Surrogate-model predictions for known or invented materials (not calculations)

ML-DFT-r2SCAN run on LaSbO₄ (lanthanum orthoantimonate) in I4₁/amd, tetragonal, (112)-oriented surface finished: ionization potential = 6.86 eV
ML-r²SCAN+rVV10 run on KNiH₃ in Cmmm, orthorhombic, (001)-oriented surface finished: ionization potential = 2.91 eV
ML-r²SCAN+rVV10 run on CaZnP2O7 in P-1, (010) surface finished: ionization potential = 7.59 eV
ML-r²SCAN+U run on AgCrSi₂O₆ in C2/c, monoclinic, (110)-oriented surface finished: ionization potential = 6.37 eV
ML-r²SCAN+rVV10 run on CsSnBr₆ in P312, trigonal, (0001)-oriented surface finished: ionization potential = 6.78 eV
ML-DFT-r2SCAN run on Cu₂CdGeS₄ (copper cadmium germanium sulfide) in Pc, monoclinic, (010)-oriented surface finished: ionization potential = 5.21 eV
ML-r²SCAN+rVV10 run on AlSiS₃ in P1̄, triclinic, (132)-oriented surface finished: ionization potential = 6.38 eV
ML-r²SCAN+U run on Sn9Te10Ru6O40 in P3c1, (10-10) surface finished: ionization potential = 5.08 eV
ML-DFT-r2SCAN run on ZrSi2N4 in R-3m, (01-18) surface finished: ionization potential = 5.28 eV
ML-DFT-r2SCAN run on CaTiO₃ (calcium titanate) in Cmcm, orthorhombic, (130)-oriented surface finished: ionization potential = 5.03 eV
ML-r²SCAN+U run on NiPtO₃ in R3̄, rhombohedral, (0001)-oriented surface finished: ionization potential = 5.63 eV
ML-DFT-r2SCAN run on Zr₂TiPt₄Sb₄ in I4̄2m, tetragonal, (110)-oriented surface finished: ionization potential = 4.42 eV